Surrogate-model predictions

According to ML-HSE06, the Ni_Zr-W_Si pair in ZrSiO4 (space group I41/amd) has a binding energy (positive if they attract) (between neutral defects) of 6.02 eV.
At the ML-predicted HSE06 level, an As_Si substitution next to Co replacing a C atom in 4H-SiC (space group P63mc) shows an energy lowering upon pairing, As_Si(+1) + Co_C(-1) → As_Si–Co_C(0) of 1.23 eV.
At the ML-estimated HSE06 level, the +5 state of interstitial Sb atoms in CaF2 (space group Fm-3m) (fluorite-type) shows a rate-limiting migration barrier of 2.96 eV.
According to ML-predicted HSE06, chlorine on the oxygen site paired with strontium at an aluminum site in theta-Al2O3 (remark: shallow levels aren't counted) has an energy of the +1/0 transition above the valence band top of 0.83 eV.
At the ML-predicted HSE06 level, a single Sc atom replacing Si as a nearest neighbour of Y on the Si sublattice in β-Si3N4 (remark: shallow levels aren't counted) shows a (+1/0) level measured from the valence band maximum of 0.23 eV.
At the ML-HSE06 level, N on O's site next to Sc on Hf's site in monoclinic HfO2 shows a binding energy (positive if they attract) (N_O(+4) + Sc_Hf(-1) → N_O–Sc_Hf(+3)) of 1.47 eV.
According to estimated HSE06, a complex of a S_N substitution and interstitial Li in alpha-GaN has a binding energy for all-neutral constituents of -0.42 eV.
According to ML-HSE06, the interstitial Be atom carrying total charge 0 in cubic BN has an energy barrier for diffusion (excluding formation) of 1.39 eV.
According to estimated HSE06, the 1NN complex of As substituting for O with interstitial Cu in Hf0.5Zr0.5O2 in hafnia's polar orthorhombic form, with Hf and Zr in alternate (001) planes has a binding energy, neutral complex from neutral partners of 3.4 eV.
At the estimated HSE06 level, the nearest-neighbour configuration of an interstitial N atom and Zn substituting for Ga in cubic GaAs (remark: shallow levels aren't counted) shows a charge transition level (0/-1) below the conduction band minimum of 0.6 eV.
At the ML-predicted HSE06 level, the nearest-neighbour pair of a single As atom replacing Zn and Sb on the Zn sublattice in InGaZnO4 (space group P2/m) (an ordered alloy) (remark: shallow levels aren't counted) shows a +3/+2 level below the conduction band minimum of 1.22 eV.
At the ML-predicted HSE06 level, an extra Cr atom between lattice sites adjacent to Re substituting for Al in wurtzite AlN (space group P63mc) shows a binding energy of the pair in charge state -1 of 1.54 eV.
At the ML-estimated HSE level, interstitial vanadium diffusion in garnet Y3Al5O12 (q = +2) shows a migration barrier of 1.13 eV.
At the ML-predicted r2SCAN level, Se(O) diffusing via V(O) carrying total charge 0 in Ga2O3 (β-phase) shows an activation energy for migration of 3.53 eV.
According to ML-HSE06, C(O) diffusing via V(O) in the -2 charge state in La2O3 (hexagonal) has a diffusion barrier of 2.14 eV.
According to ML-estimated HSE06, a single K interstitial with interstitial O as its nearest neighbour in α-quartz SiO2 (space group P3221) has a pair binding energy at total charge -1 of 3.01 eV.
At the ML-HSE06 level, the 1NN complex of C on the O sublattice with F occupying one O site in tetragonal SrTiO3 shows a binding energy (positive if they attract) (C_O(+4) + F_O(+1) → C_O–F_O(+5)) of -0.03 eV.
According to ML-HSE06, one Li atom in an interstitial position immediately neighbouring a vacancy on the Ge sublattice in quartz-type GeO2 has a binding energy (positive if they attract) (v_Ge(-1) + Li_i(+1) → v_Ge–Li_i(0)) of 2.32 eV.
At the ML-estimated HSE06 level, a complex of fluorine at a carbon site and substitutional sodium on the carbon sublattice in diamond (remark: shallow levels aren't counted) shows a transition level above valence band (+2/+1) of 0.66 eV.
At the ML-HSE06 level, Hf replacing a W atom next to Ti substituting for W in 2H-WSe2 (space group P63/mmc) shows a binding energy of the neutral pair of 0.2 eV.
According to surrogate HSE06, a N_O substitution paired with interstitial Ni in rutile SnO2 (remark: shallow levels aren't counted) has a +1/0 thermodynamic level (from VBM) of 2.55 eV.
At the ML-estimated HSE06 level, an extra H atom between lattice sites directly beside an interstitial Ni atom in silicon shows a binding energy associated with H_i(+1) + Ni_i(0) → H_i–Ni_i(+1) of 0.26 eV.
According to ML-predicted HSE06, interstitial Cr next to interstitial N in zinc-blende ZnS has a binding energy, neutral complex from neutral partners of 2.2 eV.
At the estimated HSE06 level, interstitially diffusing Ge in charge state +2 in AlAs (zinc-blende) shows a rate-limiting migration barrier of 1.38 eV.
According to surrogate HSE06, Ga on Se's site next to Mn on Zn's site in zinc-blende ZnSe has a binding energy (positive if they attract) (Ga_Se(-1) + Mn_Zn(0) → Ga_Se–Mn_Zn(-1)) of 0.5 eV.
At the ML-predicted HSE06 level, Li at an interstitial site immediately neighbouring the Li_i defect in monoclinic ZrO2 (space group P21/c) shows a binding energy (positive if they attract) (Fermi level at the conduction band's bottom) of 0.36 eV.
According to ML-estimated HSE06, a La_Mg substitution paired with a Sb atom occupying a Mg site in rock-salt MgO (remark: shallow levels aren't counted) has a ε(+2/0) − E_V of 4.97 eV.
According to ML-estimated HSE06, vacancy-mediated Zr_Zn (V_Zn partner), q = -2 in ZnO (space group P63mc) (wurtzite) has a rate-limiting migration barrier of 1.44 eV.
At the ML-r2SCAN level, the He interstitial in CoSi2 (space group Fm-3m) (fluorite-type) shows a migration barrier of 0.33 eV.
At the ML-estimated HSE06 level, the first-neighbour pair formed by interstitial N and a single Re atom replacing W in bulk 2H-WS2 shows a binding energy (positive if they attract) (between neutral defects) of 1.1 eV.
At the ML-predicted r2SCAN level, B_int in ZrN (rock-salt) shows a long-range migration barrier of 1.97 eV.
According to ML-predicted HSE06, Mo_i in the +3 charge state in HfSiO4 (zircon-type) has a rate-limiting migration barrier of 1.13 eV.